Machine-learning estimates, not calculations

monoclinic HfO2 (P21/c), F at an O site beside Be on the Hf site | surrogate HSE06 (remark: shallow levels aren't counted) | E(+1/-1) − E_VBM 1.13 eV
4H-SiC, Bi in place of one Si atom paired with Lu at a C site | ML-HSE06 (remark: shallow levels aren't counted) | transition level above valence band (0/-2) 2.85 eV